Note: every value here is a machine-learned estimate of the named method's result; none was calculated or measured. Some random noise has been added.

For the Pd(001)/rutile-type RuO2(110) interface with a sheet density of 9.2e14 C atoms per cm² (remark: not checked against measurements), the ML-predicted r2SCAN relaxed film-substrate work of separation is 1.6 J/m2.
The ML-predicted r2SCAN number for the interface segregation energy of the N-on-Si substitution at the Ta3Sn (relaxed from COD 4123983)/Si(111) interface (remark: an idealized interface) is -3.3 eV.
ML-predicted HSE06 binding energy (cost of moving the two defects far apart, all species neutral) for an extra Fe atom between lattice sites paired with substitutional Re on the In site at nearest-neighbour distance in crystalline InGaZnO4, with Ga and Zn ordered in rows: about 1.4 eV.
Evaluating the interface segregation energy (lowest-energy interface site minus semiconductor bulk site) for the F_i defect at the Tm (hcp)/SiGe(001) interface (remark: an idealized interface) with ML-predicted r2SCAN gives -3.2 eV.
For the work of separation (relaxed, with the impurity staying on whichever surface gives the lower energy) for tugarinovite-type MoO2(100) coated with Ag(001), with H impurities at 1.3e15 cm⁻² at the boundary (remark: not checked against measurements), the ML-predicted r2SCAN value is about 0.5 J/m2.
For a defect pair in SnO (P4/nmm) with the Ta interstitial next to the Zn interstitial, we find the ML-predicted HSE06 binding energy (separated minus paired, all defects neutral) to be 0.95 eV.
